Approximate values: calculated results with some random noise added.

Note that the approximate DFT-r2SCAN free energy of segregation to grain boundaries for a solid solution of tellurium in molybdenum at a temperature of 500 K is about -1.5 eV.
For tetragonal MgGeP2(001) on tetragonal HfO2(001), the valence offset (film less substrate) at the approximate r²SCAN+rVV10 with HSE06 band edges level of theory is about 3.3 eV.
The approximate DFT-HSE06 prediction for the migration barrier (within the (0 0 1) plane) of migration of the calcium interstitial in bulk 2H-tungsten diselenide (P63/mmc, q = +2) (remark: r2SCAN's barrier changed by -0.26 eV from the smaller supercell to the larger, so it may not be converged in the cell's size) is 1.51 eV.
Estimated segregation energy per defect for the Rh Σ5(210) GB with S and F interstitials at sites 1 and 2, respectively (approximate DFT-r2SCAN): -1.9 eV.
